# Values estimated by a neural network for real and hypothetical materials

According to ML-r²SCAN, WV$_5$C$_4$ (space group C2/m) has an intrinsic resistivity at 300 K of 60 micro-ohm cm.

At the ML-r²SCAN level, Zr3BeB5 (space group R32) shows an intrinsic resistivity at 300 K of 8.4 micro-ohm cm.